Crystal, Theory, Remark, Electron barrier [eV]
6H-SiC(000-1)–trinickel boride interface, ML-r2SCAN with HSE06 band edges, this method failed a lab check, 1.1